Surrogate-model predictions

cubic VH2(110)/hexagonal CdS(10-10) | ML-estimated r2SCAN+rVV10 (remark: this method failed a lab check: work of separation) | work of separation: 1.2 J/m^2
cubic CaF2(110)/tetragonal SnO(001) | ML-estimated r2SCAN+rVV10 | work of separation: 0.3 J/m^2
P63/mmc ScTe(10-11) on Fm-3m Au(100) | ML-estimated r2SCAN+rVV10 | work of separation: 2.6 J/m^2
double perovskite Ca3WO6(10-1)/cubic Mg3NF3(100) | ML-estimated r2SCAN+rVV10 | work of separation: 1 J/m^2
hexagonal ScB2(11-20)/D022 NbGa3(112) | ML-estimated r2SCAN+rVV10 | work of separation: 3.3 J/m^2
tetragonal ZnGeP2(110)/cubic CsBr(110) | ML-estimated r2SCAN+rVV10 | work of separation: 0.3 J/m^2
rhombohedral SrNiF6(10-10)/hexagonal GaN(0001)A | ML-estimated r2SCAN+rVV10 | work of separation: 1.5 J/m^2
P4/mmm TaRu(101) on P21/c NdSe2(100) | ML-estimated r2SCAN+rVV10 (remark: this method failed a lab check: work of separation) | work of separation: 2 J/m^2
hexagonal Be(0001)/tetragonal W2B(211) | ML-estimated r2SCAN+rVV10 | work of separation: 4.3 J/m^2
cubic ScSb(100)/β-ThCl4(001) | ML-estimated r2SCAN+rVV10 (remark: this method failed a lab check: work of separation) | work of separation: 0.3 J/m^2
Sr(001)/molybdenum disilicide-type MoSi2(001) stack | ML-estimated r2SCAN+rVV10 (remark: this method has passed no lab check, and failed one on pairs that react) | work of separation: 2.1 J/m^2
tetragonal BaMoO4(001)/rhombohedral NaErS2(10-14) | ML-estimated r2SCAN+rVV10 | work of separation: 0.8 J/m^2
orthorhombic AuSn4(001)/α-Al(100) | ML-estimated r2SCAN+rVV10 | work of separation: 1.2 J/m^2
P63/mmc Co(10-10) on P21/c MoO2(010) | ML-estimated r2SCAN+rVV10 | work of separation: 2 J/m^2
cubic LaRh2(110)/cubic Laves phase NdPt2(110) | ML-estimated r2SCAN+rVV10 | work of separation: 3.9 J/m^2
orthorhombic PdGe(011)/hexagonal Sr(0001) | ML-estimated r2SCAN+rVV10 | work of separation: 2.2 J/m^2
orthorhombic Mo2C(010)/trigonal CaCd2Sb2(0001) | ML-estimated r2SCAN+rVV10 (remark: this method failed a lab check: work of separation) | work of separation: 2 J/m^2
rock-salt KH(110)/cubic InP(110) | ML-estimated r2SCAN+rVV10 | work of separation: 1.3 J/m^2
hexagonal YCu5(10-10)/rhombohedral Sr2NBr(0001) | ML-estimated r2SCAN+rVV10 (remark: this method failed a lab check: work of separation) | work of separation: 0.6 J/m^2
cubic LiZn(100)/orthorhombic PtGeSe(010) | ML-estimated r2SCAN+rVV10 (remark: this method failed a lab check: work of separation) | work of separation: 1.6 J/m^2
hexagonal YGa2(0001)/tetragonal CuGaS2(110) | ML-estimated r2SCAN+rVV10 (remark: this method failed a lab check: work of separation) | work of separation: 2.3 J/m^2
CuAu(101) on La2SiO5(100) (X1 oxyorthosilicate structure) | ML-estimated r2SCAN+rVV10 (remark: this method failed a lab check: a work of adhesion's change between two substrates) | work of separation: 0.9 J/m^2
tetragonal Sn(100)/CaCu5-type YCo5(11-21) | ML-estimated r2SCAN+rVV10 | work of separation: 2.9 J/m^2
γ′-Cu3Al(021)/monoclinic Ni3Sn4(100) | ML-estimated r2SCAN+rVV10 | work of separation: 2.8 J/m^2